# Output of a DFT surrogate for materials that may not exist (not simulated directly)

[an ML model of a dielectric-dependent hybrid + SOC] β-Al₀.₅In₀.₂₅Ga₁.₂₅O₃/β-(Al₀.₂₅Ga₀.₇₅)₂O₃ interface (substrate: β-Al₁.₅Ga₀.₅O₃(2̄01)) (remark: this method failed a lab check): valence band offset ΔEv (positive if lower in β-Al₀.₅Ga₁.₅O₃) = 0.25 eV
[an ML model of a dielectric-dependent hybrid + SOC] PbHfO3/SrHf0.25Ti0.75O3 on SrHf0.25Ti0.75O3(001) (remark: this method failed a lab check): valence band offset ΔEv (positive if lower in SrHf₀.₂₅Ti₀.₇₅O₃) = 0.84 eV
[an ML model of a dielectric-dependent hybrid + SOC] β-(Al₀.₇₅Ga₀.₂₅)₂O₃/β-Al₀.₇₅In₀.₂₅GaO₃ interface (substrate: β-Al₀.₇₅Ga₁.₂₅O₃(001)) (remark: this method failed a lab check): valence band offset ΔEv (positive if lower in β-Al₀.₇₅In₀.₂₅GaO₃) = -0.30 eV
[an ML model of a dielectric-dependent hybrid + SOC] BaSn0.25Ti0.75O3/BaTiO3 on BaTiO3(001) (remark: this method failed a lab check): valence band offset ΔEv (positive if lower in BaTiO₃) = -0.33 eV
[an ML model of a dielectric-dependent hybrid + SOC] β-Al1.25In0.25Ga0.5O3/β-Al0.25Ga1.75O3 on β-Al0.75In0.5Ga0.75O3(001) (remark: this method failed a lab check): valence band offset ΔEv (positive if lower in β-Al₀.₂₅Ga₁.₇₅O₃) = -0.24 eV
[an ML model of a dielectric-dependent hybrid + SOC] LaAl₀.₂₅Sc₀.₇₅O₃/Ba₀.₅Ca₀.₅Zr₀.₂₅Hf₀.₇₅O₃ interface (substrate: YInO₃(001)) (remark: this method failed a lab check): valence band offset ΔEv (positive if lower in Ba₀.₅Ca₀.₅Zr₀.₂₅Hf₀.₇₅O₃) = 0.56 eV
[an ML model of a dielectric-dependent hybrid + SOC] silver antimonate/K₀.₅Ag₀.₅Ta₀.₅Nb₀.₅O₃ interface (substrate: La₀.₅Y₀.₅ScO₃(001)) (remark: this method failed a lab check): valence band offset ΔEv (positive if lower in K₀.₅Ag₀.₅Ta₀.₅Nb₀.₅O₃) = 0.36 eV
[an ML model of a dielectric-dependent hybrid + SOC] AgTa0.25Sb0.75O3/PbSn0.25Ti0.75O3 on SrTiO3(001) (remark: this method failed a lab check): valence band offset ΔEv (positive if lower in PbSn₀.₂₅Ti₀.₇₅O₃) = -0.57 eV
[an ML model of a dielectric-dependent hybrid + SOC] silver tantalate/Ba₀.₅Sr₀.₅TiO₃ interface (substrate: CaZrO₃(001)) (remark: this method failed a lab check): valence band offset ΔEv (positive if lower in Ba₀.₅Sr₀.₅TiO₃) = 0.26 eV
[an ML model of a dielectric-dependent hybrid + SOC] lead titanate/silver tantalate interface (substrate: LuScO₃(001)) (remark: this method failed a lab check): valence band offset ΔEv (positive if lower in AgTaO₃) = 0.52 eV
[an ML model of a dielectric-dependent hybrid + SOC] β-AlIn0.25Ga0.75O3/β-Al1.25In0.25Ga0.5O3 on β-Al0.25In0.25Ga1.5O3(010) (remark: this method failed a lab check): valence band offset ΔEv (positive if lower in β-Al₁.₂₅In₀.₂₅Ga₀.₅O₃) = 0.06 eV
[an ML model of a dielectric-dependent hybrid + SOC] β-AlGaO₃/β-AlIn₀.₂₅Ga₀.₇₅O₃ interface (substrate: β-Ga₂O₃(010)) (remark: this method failed a lab check): valence band offset ΔEv (positive if lower in β-AlIn₀.₂₅Ga₀.₇₅O₃) = 0.08 eV
[an ML model of a dielectric-dependent hybrid + SOC] β-AlIn₀.₅Ga₀.₅O₃/β-AlGaO₃ interface (substrate: β-Al₀.₅In₀.₅GaO₃(001)) (remark: this method failed a lab check): valence band offset ΔEv (positive if lower in β-AlGaO₃) = 0.05 eV
[an ML model of a dielectric-dependent hybrid + SOC] silver antimonate/SrSn₀.₂₅Ti₀.₇₅O₃ interface (substrate: KNbO₃(001)) (remark: this method failed a lab check): valence band offset ΔEv (positive if lower in SrSn₀.₂₅Ti₀.₇₅O₃) = 0.58 eV
[an ML model of a dielectric-dependent hybrid + SOC] PbTiO3/Sr0.5Pb0.5ZrO3 on Sr0.5Ca0.5SnO3(001) (remark: this method failed a lab check): valence band offset ΔEv (positive if lower in Sr₀.₅Pb₀.₅ZrO₃) = 0.11 eV
[an ML model of a dielectric-dependent hybrid + SOC] Ba₀.₅Sr₀.₅TiO₃/lanthanum scandate interface (substrate: KTaO₃(001)) (remark: this method failed a lab check): valence band offset ΔEv (positive if lower in LaScO₃) = 0.27 eV
[an ML model of a dielectric-dependent hybrid + SOC] BaSn0.25Ti0.75O3/BaTiO3 on PbGeO3(001) (remark: this method failed a lab check): valence band offset ΔEv (positive if lower in BaTiO₃) = -0.34 eV
[an ML model of a dielectric-dependent hybrid + SOC] β-AlGaO₃/β-(Al₀.₇₅Ga₀.₂₅)₂O₃ interface (substrate: β-Al₁.₂₅In₀.₂₅Ga₀.₅O₃(001)) (remark: this method failed a lab check): valence band offset ΔEv (positive if lower in β-Al₁.₅Ga₀.₅O₃) = 0.17 eV
[an ML model of a dielectric-dependent hybrid + SOC] Ba₀.₅Sr₀.₅TiO₃/barium titanate interface (substrate: PbZr₀.₂₅Sn₀.₇₅O₃(001)) (remark: this method failed a lab check): valence band offset ΔEv (positive if lower in BaTiO₃) = 0.07 eV
[an ML model of a dielectric-dependent hybrid + SOC] BaHf₀.₇₅Ti₀.₂₅O₃/Ba₀.₅Sr₀.₅HfO₃ interface (substrate: BaSnO₃(001)) (remark: this method failed a lab check): valence band offset ΔEv (positive if lower in Ba₀.₅Sr₀.₅HfO₃) = 0.28 eV
[an ML model of a dielectric-dependent hybrid + SOC] β-Al₀.₂₅In₀.₂₅Ga₁.₅O₃/β-(In₀.₁₂₅Ga₀.₈₇₅)₂O₃ interface (substrate: β-Al₀.₂₅Ga₁.₇₅O₃(010)) (remark: this method failed a lab check): valence band offset ΔEv (positive if lower in β-In₀.₂₅Ga₁.₇₅O₃) = 0.05 eV
[an ML model of a dielectric-dependent hybrid + SOC] NaTaO3/Sr0.5Ca0.5TiO3 on LaAlO3(001) (remark: this method failed a lab check): valence band offset ΔEv (positive if lower in Sr₀.₅Ca₀.₅TiO₃) = -0.59 eV
[an ML model of a dielectric-dependent hybrid + SOC] β-(In₀.₁₂₅Ga₀.₈₇₅)₂O₃/β-(Al₀.₇₅Ga₀.₂₅)₂O₃ interface (substrate: β-AlIn₀.₅Ga₀.₅O₃(001)) (remark: this method failed a lab check): valence band offset ΔEv (positive if lower in β-Al₁.₅Ga₀.₅O₃) = 0.26 eV
[an ML model of a dielectric-dependent hybrid + SOC] SrZr₀.₅Ti₀.₅O₃/Ba₀.₅Sr₀.₅GeO₃ interface (substrate: BiAl₀.₂₅Sc₀.₇₅O₃(001)) (remark: this method failed a lab check): valence band offset ΔEv (positive if lower in Ba₀.₅Sr₀.₅GeO₃) = -0.40 eV
[an ML model of a dielectric-dependent hybrid + SOC] Ba₀.₅Sr₀.₅HfO₃/calcium stannate interface (substrate: NdScO₃(001)) (remark: this method failed a lab check): valence band offset ΔEv (positive if lower in CaSnO₃) = 0.25 eV
[an ML model of a dielectric-dependent hybrid + SOC] lead titanate/silver niobate interface (substrate: K₀.₅Na₀.₅Nb₀.₅Sb₀.₅O₃(001)) (remark: this method failed a lab check): valence band offset ΔEv (positive if lower in AgNbO₃) = 0.31 eV
[an ML model of a dielectric-dependent hybrid + SOC] β-(Al₀.₃₇₅Ga₀.₆₂₅)₂O₃/β-Al₀.₂₅In₀.₂₅Ga₁.₅O₃ interface (substrate: β-AlIn₀.₂₅Ga₀.₇₅O₃(001)) (remark: this method failed a lab check): valence band offset ΔEv (positive if lower in β-Al₀.₂₅In₀.₂₅Ga₁.₅O₃) = -0.07 eV
[an ML model of a dielectric-dependent hybrid + SOC] β-AlIn₀.₅Ga₀.₅O₃/β-AlGaO₃ interface (substrate: β-Ga₂O₃(010)) (remark: this method failed a lab check): valence band offset ΔEv (positive if lower in β-AlGaO₃) = -0.04 eV
[an ML model of a dielectric-dependent hybrid + SOC] La0.5Bi0.5AlO3/KNb0.25Sb0.75O3 on BiAl0.75Lu0.25O3(001) (remark: this method failed a lab check): valence band offset ΔEv (positive if lower in KNb₀.₂₅Sb₀.₇₅O₃) = 1.07 eV
[an ML model of a dielectric-dependent hybrid + SOC] NaTa₀.₇₅Nb₀.₂₅O₃/Sr₀.₅Pb₀.₅Zr₀.₇₅Ti₀.₂₅O₃ interface (substrate: KTaO₃(001)) (remark: this method failed a lab check): valence band offset ΔEv (positive if lower in Sr₀.₅Pb₀.₅Zr₀.₇₅Ti₀.₂₅O₃) = -1.00 eV
[an ML model of a dielectric-dependent hybrid + SOC] CaHf₀.₅Ti₀.₅O₃/K₀.₅Na₀.₅TaO₃ interface (substrate: BiSc₀.₂₅In₀.₇₅O₃(001)) (remark: this method failed a lab check): valence band offset ΔEv (positive if lower in K₀.₅Na₀.₅TaO₃) = -0.15 eV
[an ML model of a dielectric-dependent hybrid + SOC] β-Al0.75Ga1.25O3/β-Al1.5In0.25Ga0.25O3 on β-Al0.75Ga1.25O3(001) (remark: this method failed a lab check): valence band offset ΔEv (positive if lower in β-Al₁.₅In₀.₂₅Ga₀.₂₅O₃) = 0.19 eV